Estimated by a model fitted to DFT

| formula | system | functional | result |
|---|---|---|---|
| InP | Li_In–Si_In center | surrogate HSE06 | binding energy E_b for Li_In^-1 + Si_In^+1 ⇌ (Li_In-Si_In)^0 (positive if bound) 0.44 eV |
| C-type Sc2O3 | Zr_Sc–Ni_i center | estimated HSE06 | binding energy E_b for Zr_Sc^+1 + Ni_i^+1 ⇌ (Zr_Sc-Ni_i)^+2 (positive if bound) -0.24 eV |